These calculated values have been blurred a little, so none is exact

| Formula | Symmetry | Case | Theory | Remark | Result |
|---|---|---|---|---|---|
| 4H-SiC | - | Ga replacing Si complexed with Mg replacing Si | approximate HSE | - | E_bind (neutral pair from neutral constituents, energy cost of separating the pair) 0.63 eV |
| ordered Hf0.5Zr0.5O2 | No. 7 | Mg replacing Hf complexed with an interstitial H atom, alloy with ordered site occupancy | approximate HSE | - | E_bind (Mg_Hf (q = -2) + H_i (q = -1) -> (Mg_Hf-H_i) (q = -3), energy cost of separating the pair) -0.24 eV |
| zinc-blende ZnSe | - | N replacing Se complexed with an interstitial H atom | approximate HSE | - | E_bind (N_Se (q = -1) + H_i (q = +1) -> (N_Se-H_i) (q = 0), energy cost of separating the pair) 2.22 eV |
| corundum (Al2O3) | - | Ga replacing Al complexed with Ge replacing Al | approximate HSE | - | E_bind (Ga_Al (q = 0) + Ge_Al (q = +1) -> (Ga_Al-Ge_Al) (q = +1), energy cost of separating the pair) -0.36 eV |
| A-type La2O3 | - | Zr replacing La complexed with an O vacancy defect | approximate HSE | - | E_bind (n-type limit, EF = Ec, energy cost of separating the pair) 0.75 eV |
| m-ZrO2 | - | Mg replacing Zr complexed with an interstitial F atom | approximate HSE | Mg_Zr–F_i(-1) can rearrange into a lower defect; Mg_Zr–F_i can rearrange into a lower defect; F_i can rearrange into a lower defect | E_bind (Mg_Zr (q = 0) + F_i (q = -1) -> (Mg_Zr-F_i) (q = -1), energy cost of separating the pair) 1.64 eV |
| wurtzite GaN | - | Li replacing Ga complexed with Zn replacing Ga | approximate HSE | the host may rearrange around Li_Ga–Zn_Ga(0) | E_bind (neutral pair from neutral constituents, energy cost of separating the pair) 1.3 eV |
| rhombohedral LaAlO3 | No. 167 | Mg replacing Al complexed with a La vacancy defect | approximate HSE | the host may rearrange around Mg_Al–v_La(+1); a lower state of Mg_Al–v_La(+1) may be missing | E_bind (p-type limit, EF = Ev, energy cost of separating the pair) 1.24 eV |